{"formula": "XeF4(10-2)/cubic C(110)", "xc": "ML-r2SCAN+rVV10", "remark": "this method failed a lab check", "interfacial work of separation [J/m²]": 2.58}
{"formula": "MgGa4Rh2I5", "sg": "P21", "xc": "ML-r2SCAN", "remark": "without LO-TO splitting", "top zone-centre optical mode [cm-1]": 323}
{"formula": "Cu2Sb/Ge(100) interface", "xc": "ML-r2SCAN with HSE06 band edges", "remark": "this method failed a lab check", "Φ_Bn [eV]": 0.54}
{"formula": "junction between InGaAs (In content 37.5%) and GaAsSb (Sb content 37.5%) on InP(001)", "xc": "ML-HSE06 + SOC", "remark": "this method failed a lab check", "CBO (GaAs0.625Sb0.375 − In0.375Ga0.625As) [eV]": 0.34}